amorphous Ge₁₀Sb₂₄Te₄₈S₁₈ by ML-r2SCAN+rVV10 (remark: a learned potential made the glass) => E-modulus 20.1 GPa
amorphous Ta₅₇W₄₃ by ML-r2SCAN (remark: a learned potential made the glass; the modulus is about 15% above a fully relaxed glass's) => E-modulus 172 GPa
amorphous Ge₂₀Sb₉Se₇₁ by ML-r2SCAN+rVV10 (remark: a learned potential made the glass) => E-modulus 14.6 GPa
amorphous 80.9ZnO-7.9In₂O₃-4.5Ga₂O₃-6.7SnO₂ (mol%) by ML-r2SCAN+rVV10 (remark: a learned potential made the glass) => E-modulus 99 GPa
amorphous Si64P21Ni15 oxide by ML-r2SCAN+rVV10 (remark: a learned potential made the glass) => E-modulus 62 GPa
amorphous Ni₅₆Co₂₄Mo₂₀ by ML-r2SCAN (remark: a learned potential made the glass; the modulus is about 15% above a fully relaxed glass's) => E-modulus 150 GPa
amorphous Si70N30 at 2.528 g/cm³ by ML-r2SCAN+rVV10 (remark: a learned potential made the glass) => E-modulus 153 GPa
amorphous 59.6La₂O₃-16.3Ta₂O₅-16.3Al₂O₃-7.7ZnO (mol%) by ML-r2SCAN+rVV10 (remark: a learned potential made the glass) => E-modulus 89 GPa